Within ML-r2SCAN+rVV10, Cu<sub>3</sub>In<sub>3</sub>S<sub>11</sub>Si<sub>3</sub> (P4/mmm, no. 123) is found to have a CB1–CB2 separation of 0.18 eV.

RbSmO2 (R-3m) was studied in ML-r²SCAN, where its CB1–CB2 separation equals 2.63 eV.

Within ML-r²SCAN, Ti5VCo2O13 (Cc) is found to have a CB1–CB2 separation of 0.06 eV.

Within ML-r2SCAN+rVV10, C<sub>16</sub>H<sub>19</sub>BrO<sub>2</sub> (P2<sub>1</sub>, no. 4) is found to have a CB1–CB2 separation of 0.01 eV.

HgIr2Se4 (Fd-3m) was studied in ML-r²SCAN, where its CB1–CB2 separation equals 0.23 eV.

Ca26CrF54 (Immm) was studied in ML-r²SCAN, where its CB1–CB2 separation equals 0.58 eV.

H<sub>19</sub>NO<sub>4</sub>SSi<sub>20</sub> (P1, no. 1) was studied in ML-r2SCAN+rVV10, where its CB1–CB2 separation equals 0.12 eV.

ordered RaSe<sub>0.2</sub>S<sub>0.8</sub> (I4/mmm, no. 139) was studied in ML-r²SCAN, where its CB1–CB2 separation equals 0.09 eV.

Within ML-r²SCAN, AgCr<sub>2</sub>K<sub>3</sub>O<sub>8</sub> (P-3m1, no. 164) is found to have a CB1–CB2 separation of 0.01 eV.

O<sub>9</sub>Sr<sub>2</sub>TeV<sub>2</sub> (P-1, no. 2) was studied in ML-r²SCAN, where its CB1–CB2 separation equals 0.07 eV.

Within ML-r2SCAN+rVV10, BeCuHg<sub>2</sub>I<sub>2</sub>Rb (P2<sub>1</sub>/m, no. 11) is found to have a CB1–CB2 separation of 0.32 eV.

NaLa2VO6 (P-1) was studied in ML-r²SCAN, where its CB1–CB2 separation equals 0.03 eV.

Within ML-r²SCAN, K<sub>2</sub>O<sub>6</sub>Sb<sub>2</sub>Zr (P-3m1, no. 164) is found to have a CB1–CB2 separation of 0.92 eV.

SnGeS (R-3m) was studied in ML-r2SCAN+rVV10, where its CB1–CB2 separation equals 0.48 eV.

Ca<sub>3</sub>Ge<sub>2</sub>O<sub>7</sub> (Cmcm, no. 63) was studied in ML-r²SCAN, where its CB1–CB2 separation equals 1.36 eV.

CaGa<sub>2</sub>GeO<sub>6</sub> (C2/c, no. 15) was studied in ML-r²SCAN, where its CB1–CB2 separation equals 2.35 eV.

AgFSeSr (C2/c, no. 15) was studied in ML-r²SCAN, where its CB1–CB2 separation equals 1.61 eV.

Within ML-r²SCAN, CdCoO<sub>2</sub> (R3m, no. 160) is found to have a CB1–CB2 separation of 3.58 eV.

CrF<sub>6</sub>LiSn (P312, no. 149) was studied in ML-r²SCAN, where its CB1–CB2 separation equals 0.25 eV.

Within ML-r²SCAN, Ca<sub>4</sub>Ho<sub>4</sub>Mg<sub>5</sub>O<sub>21</sub>Zn<sub>6</sub> (Cc, no. 9) is found to have a CB1–CB2 separation of 0.77 eV.

Within ML-r2SCAN+rVV10, Sr2PoBr2 (P-3m1) is found to have a CB1–CB2 separation of 1.07 eV.

Na<sub>2</sub>PPbS<sub>4</sub> (I-4, no. 82) was studied in ML-r²SCAN, where its CB1–CB2 separation equals 0.60 eV.

Within ML-r²SCAN, BaBr<sub>3</sub>InK<sub>2</sub>O<sub>9</sub> (Cmcm, no. 63) is found to have a CB1–CB2 separation of 0.16 eV.

MgO<sub>6</sub>PtW (P-31c, no. 163) was studied in ML-r²SCAN, where its CB1–CB2 separation equals 0.02 eV.

BeMgS<sub>3</sub>Zn (P2<sub>1</sub>/c, no. 14) was studied in ML-r2SCAN+rVV10, where its CB1–CB2 separation equals 0.22 eV.

Within ML-r²SCAN, Ga<sub>2</sub>N<sub>4</sub>TiZn (I-42m, no. 121) is found to have a CB1–CB2 separation of 0.47 eV.

Within ML-r²SCAN, F<sub>21</sub>GaPb<sub>3</sub>Sc<sub>2</sub> (P-1, no. 2) is found to have a CB1–CB2 separation of 0.63 eV.

MoNa<sub>2</sub>O<sub>8</sub>PY (Ibca, no. 73) was studied in ML-r²SCAN, where its CB1–CB2 separation equals 0.01 eV.

AuScTe (F-43m, no. 216) was studied in ML-r²SCAN, where its CB1–CB2 separation equals 0.50 eV.

Within ML-r2SCAN+rVV10, C<sub>12</sub>H<sub>12</sub>LiS<sub>12</sub>Sm (C222<sub>1</sub>, no. 20) is found to have a CB1–CB2 separation of 0.04 eV.

Within ML-r2SCAN+rVV10, As<sub>3</sub>HSr<sub>5</sub> (P6<sub>3</sub>/mcm, no. 193) is found to have a CB1–CB2 separation of 0.00 eV.

Cd<sub>2</sub>O<sub>8</sub>Ti<sub>3</sub> (C2/m, no. 12) was studied in ML-r²SCAN, where its CB1–CB2 separation equals 0.18 eV.